Estimated by a model fitted to DFT

ML-predicted HSE06 hybrid DFT gives a hafnium vacancy neighboring an interstitial manganese atom in monoclinic HfO2 in P21/c (remark: shallow levels aren't counted) a (3+/2+) charge transition level above the VBM of 1.33 eV.
ML-r2SCAN meta-GGA predicts that interstitial silver (Ag_i) diffusion in tetragonal ZrO2 in P42/nmc (charge state +2) has a migration barrier of 1.86 eV.
estimated HSE06 hybrid DFT predicts that a substitutional fluorine impurity at the sulfur site neighboring a substitutional niobium impurity at the molybdenum site in molybdenite (MoS2) in P63/mmc (remark: shallow levels aren't counted) has a (0/-) charge transition level above the VBM of 1.08 eV.
ML-HSE06 hybrid DFT predicts that a substitutional fluorine impurity at the oxygen site neighboring a substitutional strontium impurity at the lanthanum site in hexagonal La2O3 in P-3m1 (remark: shallow levels aren't counted) has a (0/2-) charge transition level above the VBM of 5.11 eV.